Machine-learning estimates for real and hypothetical materials.

crystal  space group  theory  estimated smallest direct band-gap energy E_g,dir [eV]
Mg2Ca3Si2N6  C2/m  ML-DFT (r2SCAN)  3.07
PdTiBi₂O₆  P2₁/c  ML-r2SCAN+U+rVV10  1.36
Ni₃NbHf₃B₆PO₂₃  P2  ML-DFT (r2SCAN)  2.28
Fe₇ScAs₈O₃₂  P1  ML-r2SCAN+U  3.26
MoFeLaSrO₆  Amm2  ML-r2SCAN+U  0.96
Ra2YOsO6  Fm-3m  ML-hybrid DFT (HSE06)  2.11
RbReH₅P₃S₁₂  P1̄  ML-DFT (r2SCAN)  1.11
KP₂IO₈  C2/m  ML-hybrid DFT (HSE06)  3.78
Cd₂RaRb₄H₁₀  P2₁3  ML-r2SCANh  4.27
K3Sn2GeBr9  Pn-3  ML-hybrid DFT (HSE06)  2.08
FeAc₂P₂S  C2/m  ML-DFT (r2SCAN)  0.45
ZrSrGeO₅  C2/c  ML-hybrid DFT (HSE06)  5.57
AgY₂RbS₄  Cmcm  ML-hybrid DFT (HSE06)  2.45
Ni₃Zn₃TeSe₁₄P₂  P321  ML-DFT (r2SCAN)  0.87
W₅Se₉S₆  Cmc2₁  ML-hybrid DFT (HSE06)  1.79
GeBPO₅  P3̄m1  ML-DFT (r2SCAN)  4.73
Cu₂CaSr₄P₄O₁₈  P2₁  ML-DFT (r2SCAN)  0.92
TlCr₂K₂Se₆  C2/m  ML-hybrid DFT (HSE06)  0.77
Cs₃TlS₂O₈  P3̄m1  ML-hybrid DFT (HSE06)  5.67
KCeMnWO6  R3m  ML-r2SCAN+U  1.63
Ga₃La₃Li₅K₅Se₁₄  P1̄  ML-r2SCAN+rVV10  2.54
RbC₂O₃N₂H₃  P2₁/m  ML-hybrid DFT (HSE06)  3.93
Ca₂CsI₅  Cmcm  ML-hybrid DFT (HSE06)  4.70
BaSr2SnS4  Cm  ML-hybrid DFT (HSE06)  1.93
NiWO₄ (nickel(II) tungstate)  P4̄2₁m  ML-r2SCAN+U  2.55
Ir₂SnNa₂O₆  C2/m  ML-hybrid DFT (HSE06)  3.46
Tl₆Ge₃S₁₄  Pbam  ML-r2SCAN+rVV10  1.33
ZnBa₃Sb₂O₉  P3̄m1  ML-hybrid DFT (HSE06)  1.87
SbB₁₅Se₁₆  Cm  ML-hybrid DFT (HSE06)  1.89
Te₂RuSe₃O₁₅  R3̄  ML-hybrid DFT (HSE06)  1.90
Ca₃Te₂S  C2/c  ML-hybrid DFT (HSE06)  2.87
ScBiP₂O₈  P3̄m1  ML-DFT (r2SCAN)  4.10